Properties predicted by machine learning for real and hypothetical materials (not simulated directly).

Calculations on a-Se26Ge25S21Sb14Si14 with ML-r2SCAN+D3 (remark: a learned potential made the glass) yield a predicted electronic gap not counting tail states of 1.51 eV.

With ML-HSE06, we obtain for a-La2O3-SiO2-Y2O3 (molar ratio 33.3:45:21.7) (remark: a learned potential made the glass) a predicted Eg including tail states of 5.38 eV.